None of the values below was calculated or measured; each is a machine-learned estimate of what the named method would yield. Some random noise has been added.

For a film of TiN(001) on Zr-terminated ZrB₂(0001) with fluorine at an areal density of 11.5 nm^-2 at the interface (remark: this method has passed no lab check, and failed one on pairs that react), the relaxed separation work (lower of the values for leaving the impurity on the film or on the substrate) expected from surrogate r2SCAN+rVV10 is about 0.6 J m⁻².
The surrogate DFT-HSE06 functional places the binding energy (energy released on pairing) for neutral pair from neutral constituents for Mn on Si's site next to interstitial O in diamond cubic Si (Fd-3m) at about 0.4 eV.
Note that the surrogate DFT-r2SCAN separation energy per unit area (after relaxation, impurity kept on the side that minimizes the energy) for LiCl(110) coated with TiAl(101), with a sheet density of 1.4e15 hydrogen atoms per cm² at the boundary (remark: not checked against measurements) is 0.1 J m⁻².
Our surrogate DFT-r2SCAN estimate of the relaxed separation work for the Ta(110)-on-β-gallia-structured Al₂O₃(100) interface carrying 0.78 ML of fluorine (remark: not checked against measurements) is 0.1 J m⁻².
Entry for the complex formed when an interstitial hydrogen atom joins the AlV cluster in Ge: surrogate DFT-HSE06 sequential binding energy (energy with which the preformed neutral cluster holds one further neutral interstitial) = about 1.76 eV.
Surrogate DFT-HSE06 binding energy (positive if they attract) (between neutral defects) for Fe on Ge's site next to Re on Ge's site in zinc-blende SiGe (F-43m, an ordered alloy): 0.6 eV.
For a vacancy whose nearest neighbours include one Ge and two As in elemental silicon-I (remark: all defects neutral), the surrogate DFT-HSE06 total vacancy-dopant binding energy is about 3.6 eV.
The short answer is that the surrogate DFT-r2SCAN segregation energy per atom (most stable interface position minus a position inside the semiconductor) for interstitial chromium in the interfacial region of NbNi₃ (relaxed from COD 1522733)/Ge(111) (remark: an idealized interface) is -2.8 eV.
For the binding energy (positive if they attract) (between neutral defects) for Sn on Si's site next to interstitial Nb in zinc-blende SiGe (F-43m, an ordered alloy), the surrogate DFT-HSE06 value is about 0.43 eV.
Turning to a Sc_Sn-As_O pair in rutile SnO₂ (No. 136), the surrogate DFT-HSE06 binding energy (positive if they attract) (between neutral defects) amounts to about 0.9 eV.
